These calculated values have been blurred a little, so none is exact.

Estimated conduction-band edge of SiH above that of MoS2 for SiH on MoS2 (approximate r2SCAN+rVV10 with HSE06 band edges): about 1.51 eV.
Our approximate HSE06 with spin–orbit coupling estimate of the segregation energy relative to the bulk for Sn for Si in the film (site 1, with 4 Ti and 3 Ge as neighbours) at a contact of amorphous Ti0.62(Si,Ge)0.38 on Si0.5Ge0.5, sample 3 is about 0.12 eV.
The approximate r²SCAN number for the transition level ε(2+/0) measured from the VBM of Mg_{Si}–Sn_{Si} in α-quartz SiO2 (remark: the host may rearrange around Mg_Si–Sn_Si(+2); the host may rearrange around Mg_Si–Sn_Si(0)) is -0.76 eV.
With the approximate HSE06 functional, the complex binding energy (isolated defects minus complex) for neutral defects for C_{As}–V_{As} in cubic GaAs (remark: v_As can rearrange into a lower defect) works out to 1.4 eV.
As for Be_{Ga}–F_{O} in β-Ga2O3 (C2/m, #12), the E(d = 3.55 Å) − E(nearest pair) for q = 0 (lowest found) with approximate r²SCAN comes out at about 0.8 eV.
Within approximate HSE06, the energy barrier for migration within the (0 0 1) plane for Ti_{i} diffusion in bulk 2H-WS2 (charge state +2, unpaired electrons: 2) (remark: r2SCAN's barrier changed by -0.15 eV from the smaller supercell to the larger, so it may not be converged in the cell's size) comes to 1.10 eV.
The approximate HSE06 number for the transition level ε(5+/3+) measured from the VBM of F_{O}–N_{O} in hexagonal La2O3 (P-3m1, #164) (remark: the host may rearrange around F_O–N_O(+5); F_O–N_O(+5) may not be converged; F_O–N_O(+3) has rearranged away from the named sites; the host may rearrange around F_O–N_O(+3)) is about 2.07 eV.
Approximate HSE06 predicts the transition level ε(2+/0) measured down from the CBM for S_{As}–Te_{As} in zinc-blende GaAs (F-43m, #216) (remark: the host may rearrange around S_As–Te_As(0)) to be 0.14 eV.
Using approximate r2SCAN+rVV10, we find that the work of separation W_sep for F-43m AlP(110) on R-3m SrUO4(11-20) is 1.7 J m⁻².
According to approximate HSE06, the energy of segregation to the interface from within In0.25Ga0.75As for B in place of Ga or In at the interface of In0.25Ga0.75As on GaAs(001) (1.56×10¹⁴ per cm²) equals 0.0 eV.
With exchange and correlation described by approximate r²SCAN, the energy of segregation to the interface from within GaAs for tin substituted for gallium or indium at the interface between In0.25Ga0.75As and the GaAs(001) substrate (0.78×10¹⁴ cm⁻²) is -0.07 eV.
In the case of Al_{Hf}–Si_{Hf} in HfO2 (Pca2_1, #29), the complex binding energy (isolated defects minus complex) for Al_{Hf}^× + Si_{Hf}^× -> (Al_{Hf}–Si_{Hf})^× from approximate r²SCAN is 0.89 eV.
With exchange and correlation described by approximate HSE06 with spin–orbit coupling, the segregation energy relative to the bulk for substitutional Ga on Si site 1 (1 Ge and 3 Si neighbors) in layer 2 of the a-Ti0.50(Si,Ge)0.50/Si0.5Ge0.5 interface (sample 13) is -0.03 eV.
Based on approximate r²SCAN, the energy of segregation to the interface from within GaN for O_N at the In0.25Ga0.75N/GaN(0001) interface (0.95×10¹⁴ cm⁻²) is estimated at about -0.46 eV.
In the approximate r²SCAN description of the Ge–vacancy pair moving on the Co sublattice in hcp Co, the activation energy for diffusion is about 2.26 eV.
For reference, the approximate r2SCAN+rVV10 with HSE06 band edges valence-band edge of MoSe2 above that of MoO3 for MoO3/MoSe2 bilayer (remark: unreliable, as it has next to no gap; this method failed a lab check: barrier for holes) is about 2.92 eV.
